Surrogate-model predictions

At the ML-predicted DFT-HSE06 level, N_{O}-Se_{O} in A-type lanthana shows a binding energy (positive if they attract) (Fermi level at mid-gap) of 0.17 eV. At the surrogate DFT-HSE06 level, C_{Al}-F_{O} in theta-aluminum oxide shows a binding energy (positive if they attract) (Fermi level at mid-gap) of 0.29 eV.